Compound & Space group & System & Theory & Remark & Result \\
\hline
triclinic La$_{17}$TmBi$_6$O$_{36}$ & P1, no. 1 & vacant La site (VLa) & ML-DD-RSH-CAM & further charges may be stable; 4f levels left out & (0/-) acceptor level above the valence band 1.50 eV \\
Al(111) on Y2Si2O7(110) (thortveitite structure) & - & - & ML-r2SCAN+rVV10 with HSE06 band edges & - & n-type SBH 1.79 eV \\
amorphous W61Si29N10 & - & - & ML-r²SCAN & a learned potential made the glass & ρ 14.05 g/cc \\
MgMn2Se3 & Immm & - & ML-r²SCAN & - & mean κ$_{lat}$ at 300 K with no phonon–isotope scattering (r2SCAN phonon BTE) 3.6 W/m-K \\